compound  symmetry  case  functional  remark  result
Ga0.25In0.75Sb/Al0.0625Ga0.9375As0.125Sb0.875 heterostructure (substrate: GaSb(001))  -  -  ML-HSE06 with spin–orbit coupling  this method failed a lab check  ΔEc (second layer relative to the first layer) 0.06 eV
monolayer PdS2 on Mg(10-10)  -  -  ML-r2SCAN+rVV10  -  unrelaxed work of adhesion 1.87 J/m²
Pt2Au2MoBa5  P-3m1  -  ML-r2SCAN+rVV10  -  estimated band gap Eg 0.00 eV
La5PdZn4  I4/mmm, no. 139  neutral Va_Zn, Zn-rich growth conditions  ML-r2SCAN+rVV10  -  E_f 0.99 eV
film of NbIr3 on GaSb(100)  -  -  ML-r2SCAN  -  interfacial energy γ 1.13 J/m²
AgHoSn  P-62m, no. 189  -  ML-r2SCAN  -  ħω_p 1.63 eV
As2BeSi (211) surface  I-42d, no. 122  -  ML-r2SCAN  -  surface energy γ 1.12 J/m²
IrO2(100)/Na2Te(110) stack  -  -  ML-r2SCAN+rVV10 with HSE06 band edges  this method failed a lab check  Ec − EF at the interface 1.34 eV